Surrogate-model predictions for possibly hypothetical materials (not simulated directly)

When glassy B0.47Te0.33Sb0.2 is calculated with ML-r2SCAN+rVV10 (remark: a learned potential made the glass), the formation energy relative to the pure elements is 0.1 eV/atom.
We ran ML-r2SCAN+rVV10 on amorphous N53Hf32Fe15 oxide (remark: a learned potential made the glass) and found that its formation energy relative to the pure elements is -2.2 eV/atom.
When melt-quenched amorphous Fe0.72Nb0.17B0.11 is calculated with ML-DFT (r2SCAN) (remark: a learned potential made the glass), the formation energy relative to the pure elements is 0.1 eV/atom.
When amorphous Al57Hf28Sr8Zr7 oxide is calculated with ML-r2SCAN+rVV10 (remark: a learned potential made the glass), the formation energy relative to the pure elements is -3.4 eV/atom.
When melt-quenched amorphous Co0.52B0.23Ta0.17Fe0.08 is calculated with ML-DFT (r2SCAN) (remark: a learned potential made the glass), the formation energy relative to the pure elements is -0.1 eV/atom.
When glassy Te0.48As0.33Hf0.13Sb0.06 is calculated with ML-r2SCAN+rVV10 (remark: a learned potential made the glass), the formation energy relative to the pure elements is -0.1 eV/atom.
We ran ML-r2SCAN+rVV10 on glassy Ge0.31Te0.29As0.23Se0.17 (remark: a learned potential made the glass) and found that its formation energy relative to the pure elements is 0.0 eV/atom.
When amorphous Ti61B23Y16 oxide is calculated with ML-r2SCAN+rVV10 (remark: a learned potential made the glass), the formation energy relative to the pure elements is -3.2 eV/atom.
We ran ML-r2SCAN+rVV10 on glassy Y0.76Ti0.14Zr0.1Ox (remark: a learned potential made the glass) and found that its formation energy relative to the pure elements is -3.8 eV/atom.
We ran ML-r2SCAN+rVV10 on amorphous Al66Li21Mg13 oxide (remark: a learned potential made the glass) and found that its formation energy relative to the pure elements is -3.1 eV/atom.
We ran ML-r2SCAN+rVV10 on amorphous Zn37Ga22In21Hf20 oxide (remark: a learned potential made the glass) and found that its formation energy relative to the pure elements is -2.2 eV/atom.
When amorphous Si74P16Zr10 oxide is calculated with ML-r2SCAN+rVV10 (remark: a learned potential made the glass), the formation energy relative to the pure elements is -2.9 eV/atom.
When amorphous Si77Lu23 oxynitride with 50% N is calculated with ML-r2SCAN+rVV10 (remark: a learned potential made the glass), the formation energy relative to the pure elements is -2.1 eV/atom.
When amorphous Y74Sc15Ni6Si5 oxide is calculated with ML-r2SCAN+rVV10 (remark: a learned potential made the glass), the formation energy relative to the pure elements is -3.7 eV/atom.
When melt-quenched amorphous Zr0.54Ta0.46 is calculated with ML-DFT (r2SCAN) (remark: a learned potential made the glass), the formation energy relative to the pure elements is 0.2 eV/atom.
When glassy In0.62Zn0.14Ga0.13Al0.11Ox is calculated with ML-r2SCAN+rVV10 (remark: a learned potential made the glass), the formation energy relative to the pure elements is -1.9 eV/atom.
When glassy Si0.49Zr0.41Y0.1Ox is calculated with ML-r2SCAN+rVV10 (remark: a learned potential made the glass), the formation energy relative to the pure elements is -3.3 eV/atom.
We ran ML-r2SCAN+rVV10 on amorphous P11W44Sb45 (remark: a learned potential made the glass) and found that its formation energy relative to the pure elements is 0.3 eV/atom.
When amorphous Ga39Se56Te5 is calculated with ML-r2SCAN+rVV10 (remark: a learned potential made the glass), the formation energy relative to the pure elements is -0.5 eV/atom.
We ran ML-r2SCAN+rVV10 on glassy Zn0.66In0.15Ga0.12Al0.07Ox (remark: a learned potential made the glass) and found that its formation energy relative to the pure elements is -1.8 eV/atom.
When glassy In0.59Al0.24Sn0.09Zn0.08Ox is calculated with ML-r2SCAN+rVV10 (remark: a learned potential made the glass), the formation energy relative to the pure elements is -2.1 eV/atom.
We ran ML-DFT (r2SCAN) on melt-quenched amorphous Fe0.47B0.36Zr0.17 (remark: a learned potential made the glass) and found that its formation energy relative to the pure elements is -0.2 eV/atom.
We ran ML-r2SCAN+rVV10 on amorphous Ge22As6Te51Se21 (remark: a learned potential made the glass) and found that its formation energy relative to the pure elements is 0.0 eV/atom.
When melt-quenched amorphous Fe0.76B0.17Ta0.07 is calculated with ML-DFT (r2SCAN) (remark: a learned potential made the glass), the formation energy relative to the pure elements is 0.0 eV/atom.